Surrogate-model predictions

molybdenum(110) on an indium(101) substrate / estimated r2SCAN+rVV10 / separation work 3.03 J/m2
PtSb(10-10) on an indium nitride (11-20) substrate / estimated r2SCAN+rVV10 (remark: this method failed a lab check: work of separation) / separation work 1.2 J/m2
Cu2SiSe3(010) on an yttrium fluorosulfide (10-10) substrate / estimated r2SCAN+rVV10 / separation work 0.79 J/m2
holmium monosulfide (100) on a Zr5Te4(110) substrate / estimated r2SCAN+rVV10 / separation work 1.05 J/m2
silicon disulfide (010) on an InGaN2(010) [wurtzite (10-10)] substrate / estimated r2SCAN+rVV10 / separation work 0.39 J/m2
YGe(010) on a bismuth oxyselenide (101) substrate / estimated r2SCAN+rVV10 (remark: this method failed a lab check: work of separation) / separation work 1.33 J/m2
niobium(110)/CrB-type tantalum monoboride (101) / estimated r2SCAN+rVV10 (remark: this method has passed no lab check, and failed one on pairs that react) / ideal work of separation (W_sep) 4.57 J/m2
Pt3Ge(101) on a dicobalt silicide (001) substrate / estimated r2SCAN+rVV10 / separation work 3.64 J/m2
I4/mcm Fe2B(001) on Aea2 Si2CN4(100) / estimated r2SCAN+rVV10 (remark: this method failed a lab check: work of separation) / separation work 1.8 J/m2
molybdenum mononitride (10-10) on a BST50(110) [perovskite (100)] substrate / estimated r2SCAN+rVV10 (remark: this method failed a lab check: work of separation) / separation work 2.16 J/m2
I41md NbP(103) on C2/m Sc2Si2O7(110) / estimated r2SCAN+rVV10 (remark: this method failed a lab check: work of separation) / separation work 0.66 J/m2
niobium diselenide (0001) on an IrGe4(0001) substrate / estimated r2SCAN+rVV10 / separation work 1.31 J/m2
diplatinum silicide (101) on a Pt2Te3(0001) substrate / estimated r2SCAN+rVV10 / separation work 1.63 J/m2
cadmium(10-11) on a titanium monoboride (001) substrate / estimated r2SCAN+rVV10 / separation work 2.59 J/m2
SrPd5(11-21) on a HfRu(110) substrate / estimated r2SCAN+rVV10 / separation work 3.77 J/m2
lanthanum dihydride (111) on a silica(110) [I-42d] substrate / estimated r2SCAN+rVV10 (remark: this method failed a lab check: work of separation) / separation work 2.13 J/m2
Bi4Se3(0001) on a scandium monosulfide (100) substrate / estimated r2SCAN+rVV10 / separation work 0.72 J/m2
copper(111)/tantalum nitride (10−10) (tungsten carbide type) / estimated r2SCAN+rVV10 (remark: this method has passed no lab check, and failed one on pairs that react) / ideal work of separation (W_sep) 1.94 J/m2
P63mc GaN(0001)A on P-3m1 CaMg2N2(0001) / estimated r2SCAN+rVV10 / separation work 1.9 J/m2
I4/mmm Rb2HgO2(101) on Immm K2PtS2(001) / estimated r2SCAN+rVV10 / separation work 0.61 J/m2
cesium hexachloroplumbate(IV) (100) on a rhombohedral gallium oxide (01-12) substrate / estimated r2SCAN+rVV10 / separation work 0.3 J/m2
Nb3Se4(10-10) on a molybdenum(110) substrate / estimated r2SCAN+rVV10 / separation work 2.11 J/m2
pentatitanium trisilicide (10-10) on a zirconium nitride (100) substrate / estimated r2SCAN+rVV10 / separation work 2.61 J/m2
sodium(100) on a MgAl2C2(0001) substrate / estimated r2SCAN+rVV10 (remark: this method failed a lab check: work of separation) / separation work 0.45 J/m2